Surrogate-model predictions for materials that may not exist:

* Co$_{6}$BaO$_{11}$ [#194]: ML-r2SCAN+U Debye temperature from the mean phonon frequency 800 K
* Na6UO6 [R-3m]: ML-r2SCAN Debye temperature from the mean phonon frequency 540 K
* Fe$_{2}$TeO$_{3}$Br$_{2}$ [#11]: ML-r2SCAN+U+rVV10 Debye temperature from the mean phonon frequency 476 K
* Ta$_{2}$CuO$_{6}$ [#183]: ML-r2SCAN+U Debye temperature from the mean phonon frequency 687 K